## MgCuP [#62], selenium-on-phosphorus substitution
ML-HSE06 results
remark: further charges may be stable
transition level above valence band (+1/0): 0.46 eV